Estimates, from a fitted model

Columns: ML-estimated band gap [electron-volts]; ML-estimated melting point [K]; ML-estimated Debye temperature [kelvin]; ML-estimated highest zone-center phonon frequency [wavenumbers]; ML-estimated thermal conductivity [W/(m K)]
InPdRbS3 | 1.86 1041 180 380 1.25
Ca9.2Sr0.8Ge16B6O51 | 5.45 1570 490 1128 2.33
Rb2CdBe4As4 | 1.53 1452 310 524 3.99
SnZr0.55Ti0.45Se3 | 0.76 1164 200 273 0.78
CeBSeO2 (space group #36) | 2.76 1493 260 1303 2.92
Na3CuSn0.7Ge0.3Se4 | 1.68 934 200 284 0.72
Zr0.97Hf0.03Se2 | 1.12 1623 220 253 5.4
Sr2ZnAs2 | 1.30 1540 270 211 1.52